# Machine-learning estimates for materials that may not exist (not simulated directly)

[ML-r2SCAN+rVV10 and r2SCAN] Ag3NbTe2O2 (Cmm2): C33 = 52 GPa
[ML-r2SCAN] Sc3Ir2Sn (P4/mmm): C33 = 147 GPa
[ML-r2SCAN] Sc4Zn3Al16 (P4/mmm): C33 = 147 GPa
[ML-r2SCAN] Sc3In4Cu4IrPt (R3m): C33 = 175 GPa
[ML-r2SCAN] Ce(TeO3)2 (P21/c): C33 = 82 GPa
[ML-r2SCAN+rVV10] Sc4BiTe2Se (P-3m1): C33 = 115 GPa
[ML-r2SCAN+rVV10] CdInPSe (R3m): C33 = 107 GPa
[ML-r2SCAN] SmAu4Al8 (I4/mmm): C33 = 201 GPa
[ML-r2SCAN+rVV10] Ag2BiSb2 (P2_12_12): C33 = 73 GPa
[ML-r2SCAN] CaIrZnSi (Cmc2_1): C33 = 108 GPa
[ML-r2SCAN] BaSrPbCu (Amm2): C33 = 42 GPa
[ML-r2SCAN+rVV10] CrSF (Pmmn): C33 = 34 GPa
[ML-r2SCAN] BiNaO3 (P2_1/c): C33 = 132 GPa
[ML-r2SCAN] CuMnScSe3 (P2_1/m): C33 = 97 GPa
[ML-r2SCAN] CeNbAl (Imma): C33 = 140 GPa
[ML-r2SCAN+U] Zr3V2NiWO16 (P-1): C33 = 150 GPa
[ML-r2SCAN+rVV10] C2H7SrO8P (P21/c): C33 = 72 GPa
[ML-r2SCAN+rVV10] CsErIn2Se7 (Cc): C33 = 39 GPa
[ML-r2SCAN+rVV10] Sc9Ti3Bi2Sb3O30 (P3): C33 = 218 GPa
[ML-r2SCAN] BiMgO2F (P4mm): C33 = 48 GPa
[ML-r2SCAN] La7Pd3Au6 (Amm2): C33 = 104 GPa
[ML-r2SCAN] La3ONSe2 (C2/m): C33 = 99 GPa
[ML-r2SCAN] Si6Ni3As18PtRh4 (C2/m): C33 = 250 GPa
[ML-r2SCAN] SrAl2Ge2O8 (C2/c): C33 = 125 GPa
[ML-r2SCAN+U] Sr4CoNbO8 (Cmmm): C33 = 259 GPa
[ML-r2SCAN] CaMg23Zn8S32 (P-42m): C33 = 78 GPa
[ML-r2SCAN+U] Sr2LaFeO5 (P2_1/c): C33 = 143 GPa
[ML-r2SCAN] YMoSi (P4/nmm): C33 = 216 GPa
[ML-r2SCAN+rVV10] BaAl2SnS6 (C2/c): C33 = 99 GPa
[ML-r2SCAN] HfNbCoSi2 (C2/m): C33 = 348 GPa
[ML-r2SCAN] Y4MgOs3 (P4/mmm): C33 = 139 GPa
[ML-r2SCAN] LaLuWB6 (Pbam): C33 = 402 GPa